A fitted model's guesses:

Within ML-DD-RSH-CAM, an Oᵢ center in YAuOSe [No. 129] (remark: further charges may be stable) is found to have a transition level ε(0/+1) measured from the VBM of 0.19 eV. Mg3Se2S [P-1] was studied in ML-r2SCAN+rVV10 (remark: without LO-TO splitting), where its maximum zone-center phonon frequency (no LO-TO splitting) equals 345 cm-1.